Zr₂Ti₂N₃ (#12) | ML-DFT (r2SCAN) | modulus of rigidity 131 GPa
VAg₂Te₅I (#2) | ML-DFT (r2SCAN) | modulus of rigidity 8.5 GPa
YZr₂HfSe₄ (#10) | ML-DFT (r2SCAN) | modulus of rigidity 41.8 GPa
RbNa₃P₄O₁₂·4H₂O (#44) | ML-DFT (r2SCAN) | modulus of rigidity 16.4 GPa
Na₆MgTi₃Ge₂O₈(PO₄)₄ (#1) | ML-DFT (r2SCAN) | modulus of rigidity 53 GPa
NbIrS4 (Pmn21) | ML-r²SCAN+rVV10 | modulus of rigidity 26.7 GPa
KCaO (#139) | ML-DFT (r2SCAN) | modulus of rigidity 8.9 GPa
Zr₂CoMo₅N₃ (#123) | ML-DFT (r2SCAN) | modulus of rigidity 135 GPa